Output of a DFT surrogate for possibly hypothetical materials (not calculations).

With ML-r²SCAN+rVV10, we obtain for KHfTe2 [R-3m, rhombohedral] a formation energy of -1.0 eV per atom.

With ML-HSE06+D3, we obtain for AlSi2C2N [P63mc, hexagonal] a formation energy of -0.7 eV per atom.